Estimated by a model fitted to DFT

{"compound": "cubic Pd3Sn(100)/orthorhombic Bi2MoO6(100)", "method": "surrogate r²SCAN+rVV10", "remark": "this method failed a lab check: work of separation", "ideal work of separation [J/m2]": 1.2}
{"compound": "tetragonal CuAu(001)/cubic MgAl2O4(100)", "method": "surrogate r²SCAN+rVV10", "remark": "this method failed a lab check: work of separation", "ideal work of separation [J/m2]": 1.6}
{"compound": "P42/mnm MgSb2O6(001) on Pm-3m BaSnO3(100)", "method": "surrogate r²SCAN+rVV10", "ideal work of separation [J/m2]": 1.66}
{"compound": "rhombohedral Bi4Se3(0001)/W(111) [Im-3m]", "method": "surrogate r²SCAN+rVV10", "ideal work of separation [J/m2]": 2.19}
{"compound": "orthorhombic FeSe2(010)/tetragonal Ca4Sb2O(001)", "method": "surrogate r²SCAN+rVV10", "ideal work of separation [J/m2]": 0.72}
{"compound": "I4/m Hf5Te4(110) on Fm-3m MgS(100)", "method": "surrogate r²SCAN+rVV10", "remark": "this method failed a lab check: work of separation", "ideal work of separation [J/m2]": 0.77}
{"compound": "tetragonal NbTe4(111)/trigonal Mg3Sb2(0001)", "method": "surrogate r²SCAN+rVV10", "remark": "this method failed a lab check: work of separation", "ideal work of separation [J/m2]": 0.78}
{"compound": "cubic Co(110)/orthorhombic Sr3P4(100)", "method": "surrogate r²SCAN+rVV10", "remark": "this method failed a lab check: work of separation", "ideal work of separation [J/m2]": 2.52}
{"compound": "tetragonal CdZnTe2(100) [zincblende (110)]/rhombohedral RbSmO2(10-14)", "method": "surrogate r²SCAN+rVV10", "ideal work of separation [J/m2]": 0.46}
{"compound": "P4/mmm CoPt(001) on R-3 Ba2BiSbO6(01-12)", "method": "surrogate r²SCAN+rVV10", "remark": "this method failed a lab check: work of separation", "ideal work of separation [J/m2]": 0.78}
{"compound": "cubic CoSi(110)/cubic LiI(100)", "method": "surrogate r²SCAN+rVV10", "remark": "this method failed a lab check: work of separation", "ideal work of separation [J/m2]": 0.34}
{"compound": "Co(0001)/Ta-terminated Ta2AlC(0001) interface", "method": "surrogate r²SCAN+rVV10", "remark": "this method has passed no lab check, and failed one on pairs that react", "ideal work of separation [J/m2]": 5.2}
{"compound": "I4/mmm Y2BiO2(103) on P4/mmm FeNi(001)", "method": "surrogate r²SCAN+rVV10", "ideal work of separation [J/m2]": 1.96}
{"compound": "Pnma CoB(210) on P4/nmm HfSiS(001)", "method": "surrogate r²SCAN+rVV10", "ideal work of separation [J/m2]": 0.99}
{"compound": "orthorhombic BaAg2(011)/orthorhombic Ba3P4(100)", "method": "surrogate r²SCAN+rVV10", "remark": "this method failed a lab check: work of separation", "ideal work of separation [J/m2]": 0.95}
{"compound": "cubic Na(110)/rhombohedral Ga3PO7(11-20)", "method": "surrogate r²SCAN+rVV10", "remark": "this method failed a lab check: work of separation", "ideal work of separation [J/m2]": 2.57}